Values estimated by a neural network for known or invented materials (not first-principles results).

ordered Ba0.5Sr0.5TiO3 (P4mm, tetragonal), (110) face by ML-r2SCAN → IP 6.2 eV
Ag5F3LaMgO11V4 (P4/mmm, tetragonal) by ML-r2SCAN → formation energy per atom -2.2 eV/atom